However they are worded, all statements below give machine-learned estimates of the named method's results, not calculations or measurements. Some random noise has been added.

The surrogate HSE06 prediction for the neutral-interstitial binding energy of diamond-cubic germanium (Fd-3m) containing a single Fe interstitial attached to the vacancy-centred Be2V cluster is about 2.3 eV.
Going by surrogate HSE06, the E_b for neutral defects (positive if bound) for the complex formed by silicon-site nickel and a hydrogen interstitial defect in zinc-blende Si₀.₅Ge₀.₅ (an ordered alloy) should be about 2.1 eV.
As for the (Na_Si + O_i) complex in zinc blende Si0.5Ge0.5 (an ordered alloy), the pair binding energy (energy released on pairing) for neutral defects with surrogate HSE06 comes out at 1.2 eV.
Within the surrogate HSE06 approximation, the total cluster binding energy for a cluster of one C and one Te substituted next to a vacancy in diamond-cubic germanium (Fd-3m, no. 227) (remark: all defects neutral) takes the value 2.9 eV.
Estimated association energy for neutral pair from neutral constituents (positive means attraction) for C on Si's site next to Hf on Si's site in diamond cubic Si (Fd-3m) (surrogate HSE06): about 1.35 eV.
The predicted cluster binding energy (isolated neutral vacancy and dopants minus the neutral cluster) for a vacant site bordered by one As and three Be in substitutional positions in diamond-cubic Ge, using surrogate HSE06, is 3.2 eV.
Applied to an interstitial W atom added to the ZnV complex in diamond cubic Si, surrogate HSE06 gives the capture energy (drop in energy on adding one neutral interstitial to the neutral cluster) as 2.74 eV.
If surrogate HSE06 is used for the defect in Ge made by adding interstitial Cl to a vacancy with three Se on neighbouring lattice sites, the resulting interstitial binding energy (relative to the existing neutral cluster and a distant neutral interstitial, positive if bound) is 2.9 eV.
The surrogate HSE06 prediction for the neutral-interstitial binding energy of a single Ti interstitial bound to the dopant-decorated vacancy N4V in diamond-cubic Ge (Fd-3m) is about 2.84 eV.
Turning to the complex formed when the Pt interstitial joins the vacancy-centred Ga3V cluster in α-germanium, the surrogate HSE06 trap binding energy (last interstitial only, all species neutral, positive if trapped) amounts to 3.8 eV.
For a Ni substitutional complexed with a Zn interstitial defect in α-Ge, the binding energy (positive if they attract) (between neutral defects) at the surrogate HSE06 level of theory is about 1.82 eV.
The surrogate HSE06 data give the neutral-interstitial binding energy for the Cl interstitial trapped by a vacant site bordered by two Si in substitutional positions in α-Ge as about 3.29 eV.
The surrogate HSE06 number for the binding energy of the complex (energy cost of separating the pair) for neutral pair from neutral constituents of the gallium–titanium complex (Ga_{Si}–Ti_{i}) in diamond cubic Si (#227) is 1.6 eV.
Estimated Eb (positive means attraction) for neutral defects for a bismuth-for-silicon substitution complexed with an antimony-for-germanium substitution in zincblende SiGe (long-range-ordered alloy) (surrogate HSE06): 0.3 eV.
In the case of the complex formed when Ta at an interstitial site joins a complex of one vacancy and one P on adjoining lattice sites in α-germanium, the incremental binding energy (separate cluster and interstitial minus the combined complex, all neutral) from surrogate HSE06 is about 3.7 eV.
The short answer is that the surrogate HSE06 complex binding energy (neutral defects, energy cost of separating the pair) for H at a substitutional site neighboring an interstitial O atom in Ge is 1.6 eV.
Modelling an interstitial vanadium atom bound to a vacancy whose nearest neighbours include two As in diamond cubic Si (remark: all defects neutral) with surrogate HSE06, one finds that the interstitial trapping energy is 2.7 eV.
Based on surrogate HSE06, the pairing energy (neutral pair from neutral constituents, positive = bound) for a C interstitial defect complexed with a Ru interstitial defect (C_i–Ru_i) in diamond-cubic Ge (#227) is estimated at about 1.70 eV.
